# Values estimated by a neural network for real and hypothetical materials

[ML-r2SCAN+rVV10] amorphous Si30Zn20Sb22Se28 (remark: a learned potential made the glass): formation energy = -0.2 eV/atom
[ML-DFT (r2SCAN)] amorphous Co-Hf-P alloy (36 at.% Hf and 12 at.% P, balance Co) (remark: a learned potential made the glass): formation energy = -0.4 eV/atom
[ML-r2SCAN+rVV10] amorphous indium niobium oxide (In0.82Nb0.18O1.68) (remark: a learned potential made the glass): formation energy = -2.0 eV/atom
[ML-DFT (r2SCAN)] amorphous Co-B-Si alloy (10 at.% B and 3 at.% Si, balance Co) (remark: a learned potential made the glass): formation energy = 0.1 eV/atom
[ML-r2SCAN+rVV10] amorphous Si96La4 oxynitride with 5% N (remark: a learned potential made the glass): formation energy = -2.9 eV/atom
[ML-r2SCAN+rVV10] a-Ga-Al-O (cation ratio Ga:Al = 52:48) (remark: a learned potential made the glass): formation energy = -2.6 eV/atom
[ML-r2SCAN+rVV10] amorphous calcium tungsten bismuth oxide (Ca0.44W0.4Bi0.16O1.88) (remark: a learned potential made the glass): formation energy = -2.6 eV/atom
[ML-r2SCAN+rVV10] amorphous Si15S8Te66Se11 (remark: a learned potential made the glass): formation energy = 0.0 eV/atom
[ML-DFT (r2SCAN)] amorphous Mo76P15Si9 (remark: a learned potential made the glass): formation energy = -0.1 eV/atom
[ML-r2SCAN+rVV10] amorphous aluminum silicon zirconium oxide (Al0.49Si0.36Zr0.15O1.755) (remark: a learned potential made the glass): formation energy = -3.2 eV/atom
[ML-r2SCAN+rVV10] amorphous Si62Sr38 oxide (remark: a learned potential made the glass): formation energy = -3.2 eV/atom
[ML-DFT (r2SCAN)] amorphous Ti51Ca16La18W15 (remark: a learned potential made the glass): formation energy = 0.3 eV/atom
[ML-r2SCAN+rVV10] a-ScON (45.1 at.% Sc, 29.7 at.% O and 25.3 at.% N) (remark: a learned potential made the glass): formation energy = -2.8 eV/atom
[ML-r2SCAN+rVV10] amorphous zinc silicon oxide (Zn0.67Si0.33O1.33) (remark: a learned potential made the glass): formation energy = -2.2 eV/atom
[ML-r2SCAN+rVV10] amorphous Ge22Ga30Se38Te10 (remark: a learned potential made the glass): formation energy = -0.3 eV/atom
[ML-r2SCAN+rVV10] amorphous indium hafnium zirconium oxide (In0.39Hf0.36Zr0.25O1.805) (remark: a learned potential made the glass): formation energy = -3.0 eV/atom
[ML-r2SCAN+rVV10] a-C-N-Si-Al (25 at.% N, 15 at.% Si and 5 at.% Al, balance C, 2.743 g/cm3) (remark: a learned potential made the glass): formation energy = -0.1 eV/atom
[ML-r2SCAN+rVV10] a-Nb-P-O (cation ratio Nb:P = 59:41) (remark: a learned potential made the glass): formation energy = -2.6 eV/atom
[ML-r2SCAN+rVV10] amorphous C59Y34Co7 at 2.400 g/cm³ (remark: a learned potential made the glass): formation energy = -0.1 eV/atom
[ML-r2SCAN+rVV10] a-Sb-As-Te (30 at.% As and 17 at.% Te, balance Sb) (remark: a learned potential made the glass): formation energy = 0.1 eV/atom
[ML-r2SCAN+rVV10] amorphous hafnium aluminum scandium tantalum oxide (Hf0.53Al0.26Sc0.14Ta0.07O1.835) (remark: a learned potential made the glass): formation energy = -3.6 eV/atom
[ML-r2SCAN+rVV10] a-Se-Ge-Ga (27 at.% Ge and 10 at.% Ga, balance Se) (remark: a learned potential made the glass): formation energy = -0.3 eV/atom
[ML-r2SCAN+rVV10] a-Se-Ge-S (36 at.% Ge and 10 at.% S, balance Se) (remark: a learned potential made the glass): formation energy = -0.2 eV/atom
[ML-DFT (r2SCAN)] amorphous Cu49Ti24B18Nb9 (remark: a learned potential made the glass): formation energy = -0.1 eV/atom
[ML-r2SCAN+rVV10] a-YZrBaON (29.6 at.% Y, 7.4 at.% Zr, 4.1 at.% Ba, 50.1 at.% O and 8.8 at.% N) (remark: a learned potential made the glass): formation energy = -3.4 eV/atom
[ML-r2SCAN+rVV10] amorphous aluminum germanium boron silicon oxide (Al0.68Ge0.13B0.12Si0.07O1.6) (remark: a learned potential made the glass): formation energy = -2.9 eV/atom
[ML-r2SCAN+rVV10] amorphous Zn3Ga2 alloy (2.685 g/cm3) (remark: a learned potential made the glass): formation energy = 0.2 eV/atom
[ML-r2SCAN+rVV10] amorphous titanium zirconium tantalum oxide (Ti0.53Zr0.28Ta0.19O2.095) (remark: a learned potential made the glass): formation energy = -3.3 eV/atom
[ML-r2SCAN+rVV10] amorphous Sb26P12Te62 (remark: a learned potential made the glass): formation energy = 0.1 eV/atom
[ML-r2SCAN+rVV10] amorphous Ge22S12Se44Te22 (remark: a learned potential made the glass): formation energy = -0.1 eV/atom
[ML-r2SCAN+rVV10] amorphous tungsten hafnium aluminum niobium oxide (W0.34Hf0.28Al0.2Nb0.18O2.33) (remark: a learned potential made the glass): formation energy = -2.8 eV/atom
[ML-r2SCAN+rVV10] a-SiMgTaON (23.5 at.% Si, 19.4 at.% Mg, 2.3 at.% Ta, 20.3 at.% O and 34.5 at.% N) (remark: a learned potential made the glass): formation energy = -1.8 eV/atom